We used a machine-learned model to estimate what the named method would give for every value below; these are not calculations or measurements. Some random noise has been added.

Using ML-predicted r2SCAN, we find that the interfacial segregation energy (energy at the preferred interface site, taking the semiconductor interior as zero) for In on the Si sublattice at the plane of contact between amorphous SiO1.22N0.52 and SiGe(001) (remark: an idealized interface; a learned potential made the glass) is -0.4 eV.
ML-predicted HSE06 predicts the neutral-state binding energy for one Ta atom in place of a host Ga atom and Fe at a site normally held by Ga side by side in GaP to be 0.7 eV.
Estimated separation energy per unit area (after relaxation, impurity kept on the side that minimizes the energy) for the TiN(001)-on-Mo-ended Mo3Si(110) (A15 structure) interface carrying Ti at an areal density of 12.9 nm^-2 (remark: not checked against measurements) (ML-predicted r2SCAN): about 2.0 J/m2.
Within ML-predicted HSE06, the binding energy for the first-neighbour pair formed by one Pd atom in place of a host Si atom and the Hf_Ge substitutional defect in SiGe (F-43m) (remark: all defects neutral) comes to 1.75 eV.
The entry for As substituting for Ge immediately neighbouring substitutional H on the Ge site in germanium records the ML-predicted HSE06 association energy (energy released on pairing, with all species neutral) as about 1.51 eV.
Here the pairing energy (isolated neutral defects minus neutral pair, positive if bound) for a defect pair in SiGe with the Zn_Ge substitutional defect next to Fe occupying one Ge site is given by ML-predicted HSE06 as 0.2 eV.
The value we adopt for the ML-predicted r2SCAN minimum segregation energy (interface minus semiconductor interior, at the most favourable site) of a substitutional Sb atom in the interfacial region of Sb/Si(111) (remark: an idealized interface) is -1.18 eV.
For one Cd atom in place of a host Mg atom next to the Ni interstitial in MgO, we find the ML-predicted HSE06 neutral-state binding energy to be 1.2 eV.
What does ML-predicted r2SCAN give for the segregation energy (final minus initial energy as the dopant leaves the semiconductor interior for the best interface site) of one F atom in an interstitial position at the interface of SiGe(001) with an overlayer of amorphous HfO1.22N0.52 (remark: an idealized interface; a learned potential made the glass)? -2.66 eV.
Density functional theory with ML-predicted HSE06 puts the total complex binding energy (summed formation energies of the neutral constituents minus that of the neutral cluster) for the NPV complex in germanium at 2.9 eV.
